Estimated by a model fitted to DFT

With ML-estimated HSE06, we obtain for substitutional Ca on the Si sublattice paired with a Cu atom at an interstitial site in α-quartz SiO2 (remark: shallow levels aren't counted) a transition level above valence band (-1/-3) of 7.44 eV.
With ML-estimated HSE06, we obtain for the Ti_B-V_B complex in cubic BN (remark: shallow levels aren't counted) a ε(+1/0) referenced to the valence band edge of 0.82 eV.
Calculations on Si substituting for N and a single Sb atom replacing Al side by side in wurtzite AlN with estimated HSE06 (remark: shallow levels aren't counted) yield a transition level above valence band (+2/+1) of 1.13 eV.
With estimated HSE06, we obtain for Zn occupying one Si site paired with a single Ag atom replacing Si at nearest-neighbour distance in diamond cubic Si (remark: shallow levels aren't counted) an energy of the +1/0 transition above the valence band top of 0.09 eV.
With ML-predicted HSE06, we obtain for the first-neighbour pair formed by the Ta_Al substitutional defect and a single Ga atom replacing Al in theta-Al2O3 (remark: shallow levels aren't counted) a 0/-1 charge-state transition energy above the VBM of 6.28 eV.
Calculations on the Nb_Ga-Ga_i pair in hexagonal GaN with surrogate HSE06 (remark: shallow levels aren't counted) yield a transition level above valence band (+2/+1) of 1.99 eV.
Calculations on a complex of the Ga vacancy and a single Se atom replacing As at nearest-neighbour separation in zinc-blende GaAs with ML-predicted HSE06 (remark: shallow levels aren't counted) yield a ε(0/-1) referenced to the valence band edge of 0.23 eV.
With ML-estimated HSE06, we obtain for the nearest-neighbour configuration of substitutional Zn on the Sr site and an interstitial Fe atom in tetragonal SrTiO3 [I4/mcm] (remark: shallow levels aren't counted) a ε(+2/+1) − E_V of 1.71 eV.
With estimated HSE06, we obtain for a single B atom replacing Hf in the first coordination shell of the Na_i defect in HfZrO4 [Pc] (an ordered alloy) (remark: shallow levels aren't counted) a thermodynamic +1/0 level above the valence band of 0.9 eV.
Calculations on the 1NN complex of a vacancy on the Zr sublattice with the Cd_Zr substitutional defect in monoclinic ZrO2 [P21/c] with ML-HSE06 (remark: shallow levels aren't counted) yield a -1/-2 level relative to the VBM of 1.48 eV.
With surrogate HSE06, we obtain for Fe in place of one Ga atom paired with a Na_i interstitial in β-Ga2O3 (remark: shallow levels aren't counted) a ε(+2/+1) − E_V of 0.33 eV.
Calculations on Li on Hf's site next to Mg on Hf's site in HfO2 [Pca21] with surrogate HSE06 (remark: shallow levels aren't counted) yield a transition level above valence band (0/-1) of 1.21 eV.
Calculations on Ca substituting for In next to Te in place of one O atom in bixbyite In2O3 [Ia-3] with ML-estimated HSE06 (remark: shallow levels aren't counted) yield a +3/+1 ionization level above the VBM of 1.28 eV.
Calculations on the Sn_C-O_i pair in 4H-SiC with surrogate HSE06 (remark: shallow levels aren't counted) yield an energy of the +1/0 transition above the valence band top of 1.07 eV.
Calculations on the Na_Zn-Re_Zn pair in wurtzite ZnO with surrogate HSE06 (remark: shallow levels aren't counted) yield a +1/0 charge-state transition energy above the VBM of 2.38 eV.
Calculations on Ni at an interstitial site with the Ga-on-W substitution as its nearest neighbour in bulk 2H-WS2 with ML-predicted HSE06 (remark: shallow levels aren't counted) yield a -1/-2 charge-state transition energy above the VBM of 0.93 eV.
Calculations on the first-neighbour pair formed by one Ca atom in place of a host Y atom and a single Te atom replacing O in cubic Y2O3 [Ia-3] with estimated HSE06 (remark: shallow levels aren't counted) yield a transition level for +1/-1 relative to the VBM of 2.11 eV.
With ML-estimated HSE06, we obtain for a complex of La on the Ge sublattice and Sn occupying one Ge site at nearest-neighbour separation in α-Ge (remark: shallow levels aren't counted) a location of ε(+1/0) above the valence band edge of 0.28 eV.
With surrogate HSE06, we obtain for the Hf_W-Ti_W pair in 2H-WSe2 [P63/mmc] (remark: shallow levels aren't counted) a thermodynamic -1/-2 level above the valence band of 0.52 eV.
Calculations on a complex of substitutional K on the Mo sublattice and Zn on the Mo site in bulk 2H-MoS2 with ML-predicted HSE06 (remark: shallow levels aren't counted) yield a ε(+1/0) above the valence band maximum of 0.04 eV.
With estimated HSE06, we obtain for substitutional Cu on the La site directly beside the Si_O substitutional defect in hexagonal La2O3 (remark: shallow levels aren't counted) a ε(0/-2) above the valence band maximum of 3.39 eV.
Calculations on Cl on O's site next to La on Ge's site in rutile GeO2 with ML-HSE06 (remark: shallow levels aren't counted) yield a transition level above valence band (+2/+1) of 0.25 eV.
With surrogate HSE06, we obtain for potassium in place of one indium atom beside barium replacing an indium atom in zinc-blende InP [F-43m] (remark: shallow levels aren't counted) a transition level for -2/-3 relative to the VBM of 1.01 eV.
With surrogate HSE06, we obtain for a complex of a silver atom occupying a germanium site and a Sn_Si substitution in SiGe, ordered as zinc blende (the real alloy is random) (remark: shallow levels aren't counted) an energy of the +1/0 transition above the valence band top of 0.02 eV.